Surrogate-model predictions

1. 4H-carborundum in P6_3mc, vanadium interstitial neighboring chlorine incorporated on the silicon sublattice: ML-HSE binding energy (positive if they attract) (Fermi level at mid-gap) 1.81 eV
2. monoclinic HfO2, vacant hafnium site paired with a vacant hafnium site: ML-predicted HSE06 (remark: shallow levels aren't counted) 0/-2 level, VBM-referenced 1.73 eV